Estimated by a model fitted to DFT

Task: estimate the surrogate HSE06 result for N on O's site next to Na on Ge's site in quartz-type GeO2.
Answer: binding energy in the neutral charge state 3.24 eV

Q: What does estimated HSE06 give for substitutional Mo on the Y sublattice beside Li replacing an Y atom in bixbyite Y2O3?
A: The complex binding energy for total charge -3 is -0.22 eV.

Task: estimate the surrogate r2SCAN result for Se atom at an interstitial site carrying total charge 0 in Ga2O3 (β-phase).
Answer: hopping barrier for long-range diffusion 0.33 eV

Q: What does ML-estimated HSE06 give for Pt_i [+2] in ZrSiO4 in I41/amd (zircon-type)?
A: The diffusion barrier is 1.1 eV.

Q: What does ML-HSE06 give for the nearest-neighbour pair of one As atom in place of a host La atom and P substituting for La in A-type La2O3 (remark: shallow levels aren't counted)?
A: The transition level above valence band (0/-2) is 3.78 eV.

Task: estimate the ML-HSE06 result for substitutional B on the Hf sublattice paired with a Li_i interstitial in monoclinic HfO2 in P21/c (remark: shallow levels aren't counted).
Answer: transition level above valence band (-1/-2) 5.12 eV

Task: estimate the estimated HSE06 result for a complex of substitutional Be on the B sublattice and a Co_i interstitial in h-BN in P63/mmc.
Answer: Fermi-level-dependent binding energy at the valence band's top 2.28 eV

Task: estimate the ML-predicted HSE06 result for an extra Li atom between lattice sites and Sc substituting for Cd on neighbouring sites in zinc-blende CdTe.
Answer: binding energy (Fermi level at mid-gap) -0.3 eV

Task: estimate the ML-HSE06 result for a single W atom replacing Zn paired with a single N atom replacing S at nearest-neighbour distance in cubic ZnS (remark: shallow levels aren't counted).
Answer: distance of the +1/0 level below the conduction band 1.16 eV

Q: What does ML-predicted HSE06 give for Na occupying one Zr site and the N_O substitutional defect on neighbouring sites in HfZrO4 in Pc (an ordered alloy) (remark: shallow levels aren't counted)?
A: The ε(-2/-4) above the valence band maximum is 2.77 eV.

Task: estimate the ML-estimated HSE06 result for the Sn_C-C_i pair in 4H-SiC.
Answer: energy gain upon Sn_C(0) + C_i(-2) → Sn_C–C_i(-2) 0.53 eV

Q: What does surrogate HSE06 give for Be on Al's site next to Ta on La's site in rhombohedral LaAlO3 (remark: shallow levels aren't counted)?
A: The energy of the -1/-2 transition above the valence band top is 5.19 eV.

Q: What does surrogate HSE06 give for the Ag_Si-N_i pair in silicon?
A: The binding energy (positive if they attract) (Fermi level at mid-gap) is 1.45 eV.

Task: estimate the ML-estimated r²SCAN result for diffusion of interstitial vanadium in cubic CaF2 (calcium difluoride) in Fm-3m (fluorite-type, +2 charge state).
Answer: migration barrier 2.06 eV

Task: estimate the ML-estimated r2SCAN result for La(i) carrying total charge +3 in Cu2O in Pn-3m (cuprite).
Answer: migration barrier 0.83 eV

Q: What does ML-HSE06 give for Ti on Zr's site next to W on Zr's site in monoclinic ZrO2 in P21/c (remark: shallow levels aren't counted)?
A: The transition level above valence band (+1/0) is 3.48 eV.

Task: estimate the ML-estimated HSE06 result for the O_C-Be_i complex in diamond (remark: shallow levels aren't counted).
Answer: E(0/-1) − E_VBM 3.63 eV

Task: estimate the surrogate HSE06 result for an empty Ge lattice site and Pd at a site normally held by Si side by side in zinc-blende SiGe (an ordered alloy) (remark: shallow levels aren't counted).
Answer: -1/-2 ionization level above the VBM 0.77 eV

Task: estimate the ML-estimated r2SCAN result for vacancy-assisted S on O sites (with V_O), q = 0 in LiTaO3 (rhombohedral).
Answer: migration barrier 3.42 eV

Q: What does surrogate HSE06 give for Ag on Ga's site next to Sn on Ga's site in wurtzite GaN (remark: shallow levels aren't counted)?
A: The 0/-1 level below the conduction band minimum is 1.97 eV.

Q: What does surrogate r2SCAN give for interstitially diffusing Sn [+2] in Sc2O3 (bixbyite)?
A: The migration enthalpy is 1.65 eV.

Task: estimate the ML-predicted HSE06 result for Ga at a site normally held by As immediately neighbouring Ca occupying one Ga site in zinc-blende GaAs (remark: shallow levels aren't counted).
Answer: 0/-1 ionization level above the VBM 0.55 eV

Task: estimate the ML-HSE06 result for the As_O-V_O complex in wurtzite BeO in P63mc.
Answer: fixed-charge binding energy for As_O(+2) + v_O(+2) → As_O–v_O(+4) -1.14 eV

Q: What does ML-predicted HSE06 give for the Si_Al-Si_Al complex in α-Al2O3 in R-3c?
A: The reaction energy gain for Si_Al(-1) + Si_Al(+1) → Si_Al–Si_Al(0) is 1.1 eV.

Task: estimate the ML-estimated r2SCAN result for As atom at an interstitial site carrying total charge +1 in wurtzite ZnO.
Answer: kinetic barrier to long-range diffusion 1.02 eV

Q: What does ML-estimated HSE06 give for the F_O-Na_i pair in α-quartz SiO2 (remark: shallow levels aren't counted)?
A: The (0/-2) level measured from the valence band maximum is 7.59 eV.

Q: What does estimated HSE06 give for Sn substituting for In in the first coordination shell of a single Mg atom replacing Ga in InGaZnO4 in P2/m (an ordered alloy)?
A: The neutral complex dissociation energy is 2.91 eV.

Task: estimate the ML-estimated HSE06 result for a complex of manganese on the aluminum site and a Zn_Al substitution in wurtzite AlN in P63mc (remark: shallow levels aren't counted).
Answer: (0/-1) level measured from the valence band maximum 1.85 eV

Q: What does surrogate HSE06 give for Zn occupying one Mo site directly beside a single Se atom replacing S in 2H-MoS2 in P63/mmc?
A: The binding energy (positive if they attract) (Se_S(0) + Zn_Mo(-2) → Se_S–Zn_Mo(-2)) is 0.05 eV.

Q: What does ML-predicted HSE06 give for Se substituting O and migrating via a O vacancy with charge +2 in MgO in Fm-3m (rock-salt)?
A: The migration enthalpy is 2.79 eV.

Q: What does ML-r2SCAN give for Cd substituting N and migrating via a N vacancy in TaN (WC-type)?
A: The migration enthalpy is 4.53 eV.

Q: What does ML-estimated HSE06 hybrid DFT give for the complex formed by interstitial vanadium and interstitial H in zinc-blende indium monophosphide in F-43m (remark: shallow levels aren't counted)?
A: The donor ionization energy (0/+1) is 0.21 eV.